compound	theory	interface distance d_int [Å]
titanium nitride (001) on an orthorhombic perovskite-structured strontium hafnate (001) substrate	ML-r²SCAN+rVV10	2.01